ML-r2SCAN meta-GGA gives glassy Si₀.₈₆Ta₀.₁₄O₁.₁₂N₀.₆₃ (remark: a learned potential made the glass) an estimated electronic gap counting tail states of 2.38 eV.
ML-r2SCAN+U gives the AgFe(SO₄)₂ (001) surface (No. 12) an ionization energy of 6.05 eV.
ML-r2SCANh gives Ca5Mg3Be12P20 (Cm) an optical dielectric constant of 8.6.
ML-r2SCAN with HSE06 band edges predicts that lithium incorporated on the cadmium sublattice in wurtzite-stannite Cu₂CdSiSe₄ (remark: further charges may be stable) has a (0/-) CTL above the VBM of 0.06 eV.
ML-r2SCAN meta-GGA predicts that the ScCu₃Au₂ (20-23) surface (No. 194) has a WF of 4.27 eV.
ML-r2SCAN+rVV10 gives cubic Ag(111)/cubic YSb(100) (remark: this method failed a lab check) a work of interfacial separation of 1.37 J m⁻².
ML-r2SCAN meta-GGA predicts that a crystalline AuNb gate electrode on HfO₂, with 7 O/nm² at the interface (remark: a learned potential made the glass; this method failed a lab check) has an effective gate work function φm,eff of 4.52 eV.
ML-r2SCAN+rVV10 gives P63/mmc BN(0001) on P63/mmc CaIn2P2(10-12), fit 2 (remark: this method failed a lab check) a work of interfacial separation of 0.30 J m⁻².